# A fitted model's guesses for possibly hypothetical materials (not calculations)

| Compound | Space group | Functional | Result |
|---|---|---|---|
| LaAg4Zn | F-43m | ML-r2SCAN | interband ε2 (1.25 eV) 36.0 |
| Hf₂CoAl₃ | P-3m1 | ML-r²SCAN+rVV10 | size of the spin polarisation at Fermi level 1.3 % |